1. CsHg2Cr2F11(101) [I4/mmm], from the bulk band edges: ML-HSE06 VBM depth below vacuum 7.82 eV
2. Ca16LuBi31O64(111) [Cm], from the bulk band edges: ML-HSE06 VBM depth below vacuum 5.34 eV
3. BaTaF7(110) [Pa-3], from the bulk band edges: ML-HSE06 VBM depth below vacuum 10.84 eV
4. Ba2CuO3(001) [Immm], from the bulk band edges: ML-r²SCAN VBM depth below vacuum 2.14 eV
5. SrScAgSe3(110) [Cmcm], from the bulk band edges: ML-HSE06 VBM depth below vacuum 5.24 eV
6. Na2SrInMo2F14 [Pbcn], (010) surface, from the bulk band edges: ML-HSE06 VBM depth below vacuum 6.44 eV
7. RbH (rubidium hydride) [Fm-3m], (100) surface, from the bulk band edges: ML-HSE06 VBM depth below vacuum 4.17 eV
8. LiHoS2(001) [P-42_1m], from the bulk band edges: ML-r²SCAN (remark: 4f levels left out) VBM depth below vacuum 5.16 eV
9. Nb3O7Cl(131) [Cmmm], from the bulk band edges: ML-HSE06 VBM depth below vacuum 8.37 eV
10. CuGa5Te8(10-1) [C2], from the bulk band edges: ML-HSE06 VBM depth below vacuum 5.28 eV
11. rock-salt thulium mononitride(110), from the bulk band edges: ML-HSE06 (remark: 4f levels left out) VBM depth below vacuum 3.77 eV
12. Ba2SiS4 (barium orthothiosilicate) [Pnma], (100) surface, from the bulk band edges: ML-HSE06 VBM depth below vacuum 5.55 eV
13. Al2TeSe6(110) [P4_2/mnm], from the bulk band edges: ML-r²SCAN VBM depth below vacuum 5.65 eV
14. Ag2InGaTe4(101) [I-42m], from the bulk band edges: ML-r²SCAN+rVV10 VBM depth below vacuum 5.12 eV
15. K3PO4 [C2/c], (11-1) surface, from the bulk band edges: ML-r²SCAN VBM depth below vacuum 4.18 eV
16. Mn2CuNiF12(010) [P-1], from the bulk band edges: ML-HSE06 VBM depth below vacuum 10.19 eV
17. MgIr2S4(331) [Fd-3m], from the bulk band edges: ML-HSE06 VBM depth below vacuum 5.79 eV
18. Sr4W2O(101) [I4/mmm], from the bulk band edges: ML-r²SCAN+rVV10 VBM depth below vacuum 2.60 eV
19. Li4Ti11O24(1-10) [P1], from the bulk band edges: ML-HSE06 VBM depth below vacuum 7.96 eV
20. NdTmS3(001) [P2_1/m], from the bulk band edges: ML-r²SCAN+rVV10 (remark: 4f levels left out) VBM depth below vacuum 5.37 eV
21. Rb3NaAs2O7(110) [C222_1], from the bulk band edges: ML-r²SCAN VBM depth below vacuum 5.57 eV
22. CdZnSi2As4(100) [I-4], from the bulk band edges: ML-HSE06 VBM depth below vacuum 5.38 eV
23. Sc2(CN2)3 (scandium carbodiimide) [R-3c], (11-20) surface, from the bulk band edges: ML-HSE06 VBM depth below vacuum 7.97 eV
24. Y2ZnGeO6(001) [P-1], from the bulk band edges: ML-r²SCAN VBM depth below vacuum 5.94 eV